Calculated results with some random noise added

[approximate HSE06] hexagonal GaN, aluminum atom occupying a gallium lattice site neighboring an indium atom occupying a gallium lattice site: binding energy (positive if they attract) (between neutral defects) = 0.03 eV
[approximate HSE06] monoclinic HfO2 in P21/c, Ba on Hf's site next to Lu on Hf's site (remark: the host may rearrange around Ba_Hf–Lu_Hf(0); the host may rearrange around Ba_Hf(0)): binding energy (positive if they attract) (between neutral defects) = 0.98 eV
[approximate HSE06] HfZrO4 in Pc, carbon atom occupying an oxygen lattice site neighboring an yttrium atom occupying a zirconium lattice site, an ordered alloy: binding energy (positive if they attract) (Fermi level at the conduction band's bottom) = -0.93 eV
[approximate HSE06] wurtzite ZnO in P63mc, Ag on Zn's site next to In on Zn's site: binding energy (positive if they attract) (Fermi level at the conduction band's bottom) = 0.63 eV
[approximate HSE06] monoclinic ZrO2 in P21/c, F on O's site next to Y on Zr's site: binding energy (positive if they attract) (between neutral defects) = 4.77 eV
[approximate HSE06] zincblende AlAs in F-43m, beryllium atom occupying an aluminum lattice site neighboring a hydrogen interstitial: binding energy (positive if they attract) (between neutral defects) = 2.63 eV
[approximate HSE06] B1 MgO, aluminum atom occupying a magnesium lattice site neighboring a sodium atom occupying a magnesium lattice site: binding energy (positive if they attract) (between neutral defects) = 6.66 eV
[approximate HSE06] C-type Y2O3, fluorine atom occupying an oxygen lattice site neighboring an yttrium vacancy defect (remark: the host may rearrange around F_O–v_Y(+2); the host may rearrange around v_Y(+1)): binding energy (positive if they attract) (F_O(+1) + v_Y(+1) → F_O–v_Y(+2)) = 0.61 eV
[approximate HSE06] wurtzite AlN, scandium atom occupying an aluminum lattice site neighboring a silicon atom occupying an aluminum lattice site: binding energy (positive if they attract) (Fermi level at the valence band's top) = 0.23 eV
[approximate HSE06] alpha-quartz SiO2 in P3221, carbon atom occupying a silicon lattice site neighboring a fluorine atom occupying an oxygen lattice site (remark: the host may rearrange around F_O(0)): binding energy (positive if they attract) (C_Si(0) + F_O(0) → C_Si–F_O(0)) = 2.41 eV
[approximate HSE06] zincblende SiGe, arsenic atom occupying a silicon lattice site neighboring a hydrogen interstitial, an ordered alloy (remark: As_Si–H_i(0) can rearrange into a lower defect; As_Si–H_i can rearrange into a lower defect): binding energy (positive if they attract) (Fermi level at the conduction band's bottom) = 0.53 eV
[approximate HSE06] wurtzite BeO in P63mc, boron atom occupying a beryllium lattice site neighboring a boron atom occupying a beryllium lattice site: binding energy (positive if they attract) (B_Be(-1) + B_Be(0) → B_Be–B_Be(-1)) = 2.28 eV
[approximate HSE06] InGaZnO4 in P2/m, antisite gallium on the zinc sublattice neighboring antisite zinc on the gallium sublattice, an ordered alloy: binding energy (positive if they attract) (Fermi level at the conduction band's bottom) = 1.03 eV
[approximate HSE06] diamond cubic Si, boron substitutional neighboring a gallium substitutional: binding energy (positive if they attract) (B_Si(-1) + Ga_Si(-1) + 2 h⁺ → B_Si–Ga_Si(0)) = 0.42 eV
[approximate HSE06] monoclinic Ga2O3, lithium atom occupying a gallium lattice site neighboring a nitrogen atom occupying an oxygen lattice site: binding energy (positive if they attract) (Li_Ga(+1) + N_O(+2) → Li_Ga–N_O(+3)) = 4.26 eV
[approximate HSE06] 4H-SiC in P63mc, vanadium (V, which isn't a vacancy) on Si's site next to interstitial C: binding energy (positive if they attract) (vanadium_Si(0) + C_i(0) → vanadium_Si–C_i(0)) = 2.65 eV
[approximate HSE06] C in Fd-3m, Al on C's site next to N on C's site: binding energy (positive if they attract) (Al_C(0) + N_C(+1) → Al_C–N_C(+1)) = 2.38 eV
[approximate HSE06] θ-Al2O3, gallium atom occupying an aluminum lattice site neighboring an oxygen vacancy defect: binding energy (positive if they attract) (Ga_Al(0) + v_O(-1) + e⁻ → Ga_Al–v_O(-2)) = 1.56 eV
[approximate HSE06] hafnon (HfSiO4), boron atom occupying a silicon lattice site neighboring a fluorine atom occupying an oxygen lattice site (remark: the host may rearrange around F_O(-1)): binding energy (positive if they attract) (B_Si(-1) + F_O(-1) → B_Si–F_O(-2)) = -0.13 eV
[approximate HSE06] rhombohedral LaAlO3, magnesium atom occupying an aluminum lattice site neighboring a strontium atom occupying a lanthanum lattice site (remark: the host may rearrange around Mg_Al–Sr_La(+1)): binding energy (positive if they attract) (Mg_Al(+1) + Sr_La(0) → Mg_Al–Sr_La(+1)) = 0.45 eV
[approximate HSE06] alpha-quartz GeO2, fluorine atom occupying an oxygen lattice site neighboring a silicon atom occupying a germanium lattice site: binding energy (positive if they attract) (between neutral defects) = -0.09 eV
[approximate HSE06] Cu2O in Pn-3m, magnesium atom occupying a copper lattice site neighboring a zinc atom occupying a copper lattice site: binding energy (positive if they attract) (Mg_Cu(+1) + Zn_Cu(+1) → Mg_Cu–Zn_Cu(+2)) = -0.14 eV